Approximate values from a learned model for materials that may not exist.

Within ML-DFT-r2SCAN, Gd₁₀NbBiS₄O₁₅ [Cm] is found to have a distance to the next conduction band of its spin of 0.07 eV.
Within ML-r2SCAN+U, Ag₂BeCuF₆ [P-1] is found to have a distance to the next conduction band of its spin of 1.16 eV.
Rb₂V(CO₃)₂ [R-3m] was studied in ML-r2SCAN+U, where its distance to the next conduction band of its spin equals 0.27 eV.
Cs₃U₂NaS₉ [P-3m1] was studied in ML-r2SCAN+rVV10, where its distance to the next conduction band of its spin equals 0.01 eV.
CaMg₂Mn₃CoSbO₁₁ [P2₁/c] was studied in ML-r2SCAN+U, where its distance to the next conduction band of its spin equals 0.06 eV.
Ni3IrO5 [C2/m] was studied in ML-r2SCAN+U, where its distance to the next conduction band of its spin equals 0.39 eV.
Within ML-r2SCAN+U, Mg₃UTi₄NiO₁₄ [C2/c] is found to have a distance to the next conduction band of its spin of 0.00 eV.
AgCrTiO₄ [I2₁2₁2₁] was studied in ML-DFT-r2SCAN, where its distance to the next conduction band of its spin equals 0.04 eV.